About these data: all values are estimated by a machine-learned model of the named method and are neither calculated nor measured. Some random noise has been added.

The ML-predicted HSE06 value of the neutral complex binding energy for SiGe containing Sb occupying one Si site and W occupying one Si site as nearest neighbours is 1.5 eV.
Using ML-predicted HSE06, we find that the trapping energy (energy released when the neutral cluster binds one more neutral interstitial) for a single Te4V defect in silicon after capturing Cl at an interstitial site is about 0.38 eV.
Result for a pair of adjacent defects in SiGe, ordered as zinc blende (the real alloy is random) comprising an empty Ge lattice site and one Y atom in place of a host Si atom, ML-predicted HSE06 level, pair binding energy (energy of the isolated neutral defects minus that of the neutral pair): about 2.9 eV.
Estimated defect binding energy (pair and separate parts all uncharged, positive means bound) for Mg on a host lattice site with Cr at a site normally held by Si as its nearest neighbour in silicon (ML-predicted HSE06): about 1.5 eV.
Estimated total binding energy (fully separated minus clustered, neutral charge states throughout) for the Mg2V complex in Ge (Fd-3m) (ML-predicted HSE06): 3.0 eV.
Question: For Fe at an interstitial site trapped by the Mg3V complex in Si (remark: all defects neutral), what is the binding energy of the added interstitial in ML-predicted HSE06? Answer: 2.9 eV.
In the case of the Bi_Si substitutional defect paired with Br occupying one Si site at nearest-neighbour distance in SiGe, ordered as zinc blende (the real alloy is random), the neutral-pair binding energy from ML-predicted HSE06 is 1.25 eV.
Here the pair binding energy (energy of the isolated neutral defects minus that of the neutral pair) for a defect pair in SiGe with Co substituting for Ge next to the La-on-Si substitution is given by ML-predicted HSE06 as about 1.7 eV.
